{"compound": "K in Ag at 650 K", "method": "ML-r2SCAN meta-GGA", "free energy of segregation to grain boundaries [eV]": -0.81}
{"compound": "Sb12H8Br2Se", "space_group": "Pc, #7", "method": "ML-r2SCAN+rVV10", "mean electron mass [m_e]": 0.45}
{"compound": "O-terminated diamond(100) covered by Sc3CoC4", "method": "ML-r2SCAN with HSE06 band edges", "remark": "this method failed a lab check", "electron barrier [eV]": 3.64}
{"compound": "Ni3Bi4", "space_group": "R-3m, #166", "system": "single Ni ↔ Bi site swap, charge: 0", "method": "ML-r2SCAN meta-GGA", "energy to exchange two nearby atoms [eV]": 2.76}